Estimated by a model fitted to DFT

## MoSi₂(101) [I4/mmm] covered by TaN(10-11) [P-62m]
estimated r²SCAN+rVV10 results
interfacial work of separation: 3.2 J/m²

## AlInN₂(110) [Pmc2₁] [wurtzite (10-10)] covered by MgPSe₃(0001) [R-3]
estimated r²SCAN+rVV10 results
interfacial work of separation: 0.5 J/m²

## MoSi₂(001) [I4/mmm] covered by ZrRu(111) [Pm-3m]
estimated r²SCAN+rVV10 results
interfacial work of separation: 4.7 J/m²

## Ni₃Sn₄(001) [C2/m] covered by MoSi₂(110) [I4/mmm]
estimated r²SCAN+rVV10 results
interfacial work of separation: 2.7 J/m²

## SrCaGe(001) [Pnma] covered by InP(111)B [F-43m]
estimated r²SCAN+rVV10 results
interfacial work of separation: 1.6 J/m²

## Ba₃TiS₅(001) [I4/mcm] covered by NbN(100) [Fm-3m]
estimated r²SCAN+rVV10 results
remark: this method failed a lab check: work of separation
interfacial work of separation: 0.9 J/m²

## SrPd₅(10-10) [P6/mmm] covered by VTc(111) [Pm-3m]
estimated r²SCAN+rVV10 results
interfacial work of separation: 4.5 J/m²

## SrZrO₃(001) [Pnma] covered by LaPb₃(110) [Pm-3m]
estimated r²SCAN+rVV10 results
remark: this method failed a lab check: work of separation
interfacial work of separation: 1 J/m²

## KLaTe₂(0001) [R-3m] covered by SiO₂(10-10) [P3₂21]
estimated r²SCAN+rVV10 results
interfacial work of separation: 0.9 J/m²

## Ac(111) [Fm-3m] covered by Ru(10-11) [P6₃/mmc]
estimated r²SCAN+rVV10 results
interfacial work of separation: 3.5 J/m²

## Cu₂HgSiSe₄(010) [Pmn2₁] covered by Li₃As(10-10) [P6₃/mmc]
estimated r²SCAN+rVV10 results
interfacial work of separation: 0.5 J/m²

## ScF₃(110) [Pm-3m] covered by YPd₃(111) [Pm-3m]
estimated r²SCAN+rVV10 results
remark: this method failed a lab check: work of separation
interfacial work of separation: 0.9 J/m²